Predictions of a model fitted to DFT for possibly hypothetical materials:

We ran ML-r²SCAN with HSE06 band edges on a Te-on-Hg antisite defect in orthorhombic HgBeTe₂ (space group No. 33) (remark: further charges may be stable) and found that its charge-state transition level (0/+1) referenced to the VBM is 0.32 eV.
When a vacant O site in monoclinic Zn₂MoO₄ (space group No. 15) is calculated with ML-r²SCAN with HSE06 band edges (remark: further charges may be stable), the charge-state transition level (0/+1) referenced to the VBM is 0.72 eV.
We ran ML-r²SCAN with HSE06 band edges on In incorporated on the Sn sublattice in orthorhombic Sr₂Sn (space group No. 62) (remark: further charges may be stable) and found that its charge-state transition level (0/+1) referenced to the VBM is 0.03 eV.
We ran ML-DD-RSH-CAM on a vacant Se site in tetragonal stannous selenide (SnSe) (space group No. 84) (remark: further charges may be stable) and found that its charge-state transition level (0/+1) referenced to the VBM is 0.58 eV.
We ran ML-DD-RSH-CAM on a vacant O site in cubic Cu₅ZnO₈ (space group No. 216) (remark: further charges may be stable) and found that its charge-state transition level (0/+1) referenced to the VBM is 1.33 eV.
We ran ML-HSE on Bi on Se's site in BaSe3 (space group P-421m) (remark: further charges may be stable) and found that its charge-state transition level (0/+1) referenced to the VBM is 0.53 eV.
When a Sr-on-Ag antisite defect in orthorhombic Ag₂SrSiO₄ (space group No. 31) is calculated with ML-HSE (remark: further charges may be stable), the charge-state transition level (0/+1) referenced to the VBM is 2.23 eV.
When Sn on In's site in CdInAsS (space group R3m) is calculated with ML-HSE (remark: further charges may be stable), the charge-state transition level (0/+1) referenced to the VBM is 0.90 eV.
We ran ML-DD-RSH-CAM on Br incorporated on the Te sublattice in monoclinic InSiTe₃ (space group No. 12) (remark: further charges may be stable) and found that its charge-state transition level (0/+1) referenced to the VBM is 1.08 eV.
We ran ML-DD-RSH-CAM on a vacant O site in orthorhombic La₃AlO₆ (space group No. 36) (remark: further charges may be stable) and found that its charge-state transition level (0/+1) referenced to the VBM is 5.71 eV.
We ran ML-HSE on Ti on Ga's site in GaAsO4 (space group P3121) (remark: further charges may be stable) and found that its charge-state transition level (0/+1) referenced to the VBM is 4.14 eV.
When interstitial Zn in ZnF2 (space group Fm-3m) is calculated with ML-r²SCAN with HSE06 band edges (remark: further charges may be stable), the charge-state transition level (0/+1) referenced to the VBM is 5.96 eV.
We ran ML-HSE on In incorporated on the Cd sublattice in monoclinic Co₂CdGeO₂S₂ (space group No. 5) (remark: further charges may be stable) and found that its charge-state transition level (0/+1) referenced to the VBM is 1.14 eV.
We ran ML-r²SCAN with HSE06 band edges on Te incorporated on the N sublattice in orthorhombic Sr₂BN₂H (space group No. 62) (remark: further charges may be stable) and found that its charge-state transition level (0/+1) referenced to the VBM is 2.71 eV.
When Sr incorporated on the La sublattice in monoclinic La₂ZnPtO₆ (space group No. 14) is calculated with ML-HSE (remark: further charges may be stable), the charge-state transition level (0/+1) referenced to the VBM is 0.24 eV.
We ran ML-HSE on a Na-on-Sb antisite defect in rhombohedral Na₄SbNb₃O₁₂ (space group No. 146) (remark: further charges may be stable) and found that its charge-state transition level (0/+1) referenced to the VBM is 1.43 eV.
When the H interstitial in tetragonal potassium tetraoxotechnetate(VII) (KTcO₄) (space group No. 88) is calculated with ML-r²SCAN with HSE06 band edges (remark: further charges may be stable), the charge-state transition level (0/+1) referenced to the VBM is 3.22 eV.
When Br incorporated on the Se sublattice in hexagonal cadmium(II) selenide (CdSe) (space group No. 186) is calculated with ML-r²SCAN+rVV10 with HSE06 band edges (remark: further charges may be stable), the charge-state transition level (0/+1) referenced to the VBM is 1.56 eV.
When Nb on Zr's site in HfZr3O8 (space group P1) is calculated with ML-r²SCAN with HSE06 band edges (remark: further charges may be stable), the charge-state transition level (0/+1) referenced to the VBM is 3.77 eV.
When the H interstitial in rhombohedral tricalcium tungstate (Ca₃WO₆) (space group No. 148) is calculated with ML-r²SCAN with HSE06 band edges (remark: further charges may be stable), the charge-state transition level (0/+1) referenced to the VBM is 3.74 eV.
When Pr on K's site in KBiP2S6 (space group R3) is calculated with ML-r²SCAN with HSE06 band edges (remark: further charges may be stable; 4f levels left out), the charge-state transition level (0/+1) referenced to the VBM is 2.10 eV.
We ran ML-r²SCAN with HSE06 band edges on interstitial W in Mg3WN4 (space group Pmn21) (remark: further charges may be stable) and found that its charge-state transition level (0/+1) referenced to the VBM is 3.35 eV.
When a vacant O site in tetragonal dibarium titanate (Ba₂TiO₄) (space group No. 139) is calculated with ML-r²SCAN with HSE06 band edges (remark: further charges may be stable), the charge-state transition level (0/+1) referenced to the VBM is 3.45 eV.
When V on Zn's site in Zn3V2O8 (space group R-3m) is calculated with ML-r²SCAN with HSE06 band edges (remark: further charges may be stable), the charge-state transition level (0/+1) referenced to the VBM is 3.17 eV.
We ran ML-r²SCAN+rVV10 with HSE06 band edges on Cl incorporated on the S sublattice in monoclinic zirconium trisulphide (ZrS₃) (space group No. 11) (remark: further charges may be stable) and found that its charge-state transition level (0/+1) referenced to the VBM is 1.89 eV.
We ran ML-r²SCAN+rVV10 with HSE06 band edges on the H interstitial in monoclinic P₂SrS₆ (space group No. 12) (remark: further charges may be stable) and found that its charge-state transition level (0/+1) referenced to the VBM is 1.69 eV.
We ran ML-r²SCAN with HSE06 band edges on Nb on Hf's site in HfSeS (space group P-3m1) (remark: further charges may be stable) and found that its charge-state transition level (0/+1) referenced to the VBM is 0.66 eV.
We ran ML-HSE on a native Na interstitial in orthorhombic NaZnSnSb (space group No. 36) (remark: further charges may be stable) and found that its charge-state transition level (0/+1) referenced to the VBM is 0.42 eV.
We ran ML-DD-RSH-CAM on a vacant P site in rhombohedral BeGaPSe (space group No. 160) (remark: further charges may be stable) and found that its charge-state transition level (0/+1) referenced to the VBM is 1.21 eV.
When Nb incorporated on the Y sublattice in tetragonal NdYSc₂O₆ (space group No. 137) is calculated with ML-r²SCAN with HSE06 band edges (remark: further charges may be stable; 4f levels left out), the charge-state transition level (0/+1) referenced to the VBM is 4.11 eV.
When Sm incorporated on the Cd sublattice in tetragonal Cd₄BeSe₅ (space group No. 82) is calculated with ML-r²SCAN+rVV10 with HSE06 band edges (remark: further charges may be stable; 4f levels left out), the charge-state transition level (0/+1) referenced to the VBM is 1.97 eV.
We ran ML-HSE on a vacant N site in orthorhombic Li₅NBr₂ (space group No. 71) (remark: further charges may be stable) and found that its charge-state transition level (0/+1) referenced to the VBM is 3.22 eV.